Estimated by a model fitted to DFT

crystal	functional	remark	work of separation W_sep [J m⁻²]
orthorhombic Cu3Ge(100) grown on cubic CeO2(111)	ML-r²SCAN+rVV10	this method failed a lab check: work of separation	0.9
rhombohedral Ni3Se2(10-11) grown on tetragonal PbClF(001)	ML-r²SCAN+rVV10	this method failed a lab check: work of separation	0.6
rhombohedral RbTbSe2(0001) grown on trigonal CaMg2Bi2(0001)	ML-r²SCAN+rVV10	-	0.3
Pd(111)/Si-terminated Mo3Si(110) (A15 type) stack	ML-r²SCAN+rVV10	this method has passed no lab check, and failed one on pairs that react	4.5
perovskite NdRhO3(100) grown on α-Cr2O3(01-12)	ML-r²SCAN+rVV10	-	1.9
hexagonal MoTe2(0001) grown on orthorhombic TlI(001)	ML-r²SCAN+rVV10	-	0.3
P63/mmc Cr2AlC(10-10) on Pm-3m BaZrO3(100)	ML-r²SCAN+rVV10	this method failed a lab check: work of separation	1.2
P3121 GeO2(10-10) on Pnma LaBO3(011)	ML-r²SCAN+rVV10	-	1.8
cubic YSb(100) grown on rhombohedral Ni3S2(10-11)	ML-r²SCAN+rVV10	-	1.1
tetragonal PdS(101) grown on cubic GaN(110)	ML-r²SCAN+rVV10	-	1.2
Pm-3m Ba3SnO(100) on Cmcm VB(010)	ML-r²SCAN+rVV10	-	1.9
β′-NbRu(110) grown on anti-Ruddlesden–Popper Ca4Bi2O(001)	ML-r²SCAN+rVV10	this method failed a lab check: work of separation	1.6